Estimated by a model fitted to DFT

{"formula": "pyrochlore Bi₂Ir₂O₇(100) on a rock-salt CdO(100) substrate", "xc": "ML-estimated r2SCAN+rVV10", "remark": "this method failed a lab check: work of separation", "ideal work of separation (W_sep) [J/m2]": 0.97}
{"formula": "orthorhombic Ir₂Si(001) on a CsCl-type TlCl(100) substrate", "xc": "ML-estimated r2SCAN+rVV10", "remark": "this method failed a lab check: work of separation", "ideal work of separation (W_sep) [J/m2]": 0.95}
{"formula": "tetragonal Hf₅Te₄(100) on a rhombohedral NdAlO₃(101̄4) substrate", "xc": "ML-estimated r2SCAN+rVV10", "remark": "this method failed a lab check: work of separation", "ideal work of separation (W_sep) [J/m2]": 0.9}
{"formula": "Fm-3m LaTe(100) on P4/nmm Ta2Se(001)", "xc": "ML-estimated r2SCAN+rVV10", "ideal work of separation (W_sep) [J/m2]": 0.99}